ML estimates for materials that may not exist (not calculations).

CrRuZn2 in P-3m1, (0001) surface
functional: ML-r²SCAN
work function: 4.44 eV

orthorhombic iron digermanide in Pmmm
functional: ML-GGA-PBEsol
phonon-limited resistivity at 300 K: 53 μΩ cm

LuCO4 in Pnma
functional: ML-r²SCAN
hole mass: 4.9 m_e

monoclinic Na2Zn2O3 in P2_1/c
functional: ML-r²SCAN
shear modulus: 34.4 GPa

triclinic Bi2Ni2S5 in P-1, (1-10) face, from the bulk band edges
functional: ML-HSE
ionization energy: 5.64 eV

orthorhombic TiCr2Mo3C3 in Cmcm, (101) face
functional: ML-r²SCAN
surface energy: 2.43 J/m2

SrMo2F10 in C2
functional: ML-r²SCAN+U and HSE06
static permittivity: 5.91

monoclinic Tm2OPt2 in C2/m, (100) face
functional: ML-r²SCAN
work function: 3.71 eV

Rb3MgBr6 in C2/c
functional: ML-r²SCAN+U+rVV10
mean electron mass: 7.5 m_e

orthorhombic BiV3O9 in C222_1
functional: ML-r²SCAN
electronic permittivity: 4.28

tetragonal ThReAsO in P4/nmm, (100) face
functional: ML-r²SCAN
work function: 3.43 eV

hexagonal YCuSi in P6_3/mmc, (10-11) face
functional: ML-r²SCAN
surface energy: 1.52 J/m2

tetragonal TbSF in P4/nmm, interstitial H
functional: ML-DD-RSH-CAM
remark: further charges may be stable; 4f levels left out
transition level above valence band (+1/0): 2.58 eV

Ce(111) on In2O3(11−20) (corundum structure)
functional: ML-r²SCAN+rVV10 with HSE06 band edges
electron barrier: -0.74 eV

cubic RbRaYWO6 in F-43m
functional: ML-r²SCAN
shear modulus: 85 GPa

orthorhombic Se2PbS4 in Pnma
functional: ML-r²SCAN+rVV10
mean electron mass: 0.69 m_e

hexagonal La3YCu20Sn4 in P6_3/mmc
functional: ML-r²SCAN, quasi-harmonic to first order
mean linear thermal expansion at 300 K by r2SCAN: 16.2 10⁻⁶/K

orthorhombic MgBe4Te4Se in Imm2, O-for-Te substitution
functional: ML-HSE
remark: further charges may be stable
transition level above valence band (0/-1): 2.33 eV

half-Heusler DyNiSb(110)/fluorite ThO2(110) junction
functional: ML-r²SCAN+rVV10
remark: this method failed a lab check
work of separation: 1.43 J/m²

Hf3Rh5 on CdSe(000-1)
functional: ML-r²SCAN
interface energy: 0.66 J/m²

tetragonal Cs2PbGe in I4_1cd, Dy-for-Ge substitution, at the chemical potential limit most favorable to the defect
functional: ML-r²SCAN with HSE06 band edges
remark: further charges may be stable
formation energy with Fermi level in mid gap: 2.10 eV

hexagonal Hf3Sn2B3 in P-6m2
functional: ML-r²SCAN
bulk modulus: 147 GPa

interface between TaRu and ZnS(001)
functional: ML-r²SCAN with HSE06 band edges
remark: this method failed a lab check
electron barrier: 1.07 eV

monoclinic Pt7H3N2O6Rb in P2_1
functional: ML-r²SCAN+rVV10
mean electron mass: 1.48 m_e